Estimates for ideal, clean interfaces

compound & method & remark & work of separation W_sep [J m-2] \\
\hline
cubic CoGa (110) on a tetragonal Pd₄Se (110) substrate & ML-predicted r²SCAN+rVV10 & - & 3.29 \\
hexagonal BeO (101̄0) on an orthorhombic Sr₂Sn (001) substrate & ML-predicted r²SCAN+rVV10 & - & 0.89 \\
Cu3Au-type NbIr₃ (100) on a cubic Ti₂C (100) substrate & ML-predicted r²SCAN+rVV10 & - & 4.85 \\
Cr(110) on MoC(10−10) (tungsten carbide structure) & ML-predicted r²SCAN+rVV10 & this method has passed no lab check, and failed one on pairs that react & 5.3 \\
NiAs-type RhTe (101̄0) on an orthorhombic perovskite LaCrO₃ (100) substrate & ML-predicted r²SCAN+rVV10 & this method failed a lab check: work of separation & 0.57 \\
Mg (0001) coating on BaO-terminated BaZrO₃ (001) (cubic perovskite type) & ML-predicted r²SCAN+rVV10 & this method failed a lab check: a work of adhesion's change between two substrates & 0.6 \\
hexagonal YCu₅ (0001) on a rhombohedral ZnSnF₆ (011̄2) substrate & ML-predicted r²SCAN+rVV10 & this method failed a lab check: work of separation & 1.43 \\
cubic LuRh₂ (111) on a rhombohedral Y₂C (0001) substrate & ML-predicted r²SCAN+rVV10 & - & 3.66 \\
orthorhombic Ir₂Si (010) on a rhombohedral CaCN₂ (011̄2) substrate & ML-predicted r²SCAN+rVV10 & this method failed a lab check: work of separation & 1.01 \\
trigonal Sc₂C (0001) on a cubic ZrC (100) substrate & ML-predicted r²SCAN+rVV10 & - & 2.59 \\
B1 LaBi (100) on a rhombohedral CuAlO₂ (112̄0) substrate & ML-predicted r²SCAN+rVV10 & this method failed a lab check: work of separation & 1.33 \\
P-3m1 Sb2Te(0001) on P63mc ZnS(0001)A & ML-predicted r²SCAN+rVV10 & this method failed a lab check: work of separation & 0.44 \\
tetragonal Sn (110) on a SiC (110) (F4̄3m) substrate & ML-predicted r²SCAN+rVV10 & this method failed a lab check: work of separation & 2.14 \\
hexagonal Dy (0001) on a hexagonal MnTe (0001) substrate & ML-predicted r²SCAN+rVV10 & this method failed a lab check: work of separation & 1.75 \\
P4/nmm SrTiN2(001) on P-3m1 CaZn2P2(10-11) & ML-predicted r²SCAN+rVV10 & - & 1.11 \\
tetragonal MnPd (110) on a cubic Nb₃Sn (110) substrate & ML-predicted r²SCAN+rVV10 & - & 3.61 \\
Zn (0001) coating on Ti-terminated Ti₃AlC₂ (0001) (312 MAX type) & ML-predicted r²SCAN+rVV10 & this method has passed no lab check, and failed one on pairs that react & 3.39 \\
rhombohedral PdCoO₂ (0001) on a MgCu2-type YPt₂ (111) substrate & ML-predicted r²SCAN+rVV10 & - & 5.22 \\
Na (110) coating on Ta₂C (0001) (anti-CdI2 type) & ML-predicted r²SCAN+rVV10 & this method has passed no lab check, and failed one on pairs that react & 1.43 \\
rhombohedral BaGeF₆ (011̄2) on a cubic Li₂S (110) substrate & ML-predicted r²SCAN+rVV10 & - & 0.6 \\
NiAs-type RhTe (101̄0) on a cubic ZrO₂ (110) substrate & ML-predicted r²SCAN+rVV10 & this method failed a lab check: work of separation & 0.43 \\
Pm-3m LiTl(110) on Pm-3m ScF3(100) & ML-predicted r²SCAN+rVV10 & this method failed a lab check: work of separation & 0.82 \\
rock-salt NbN (100) on a monoclinic TiO (201̄) substrate & ML-predicted r²SCAN+rVV10 & - & 1.6 \\
Au (001) coating on Sr-terminated SrZrO₃ (010) (orthorhombic perovskite type) & ML-predicted r²SCAN+rVV10 & this method failed a lab check: a work of adhesion's change between two substrates & 0.91 \\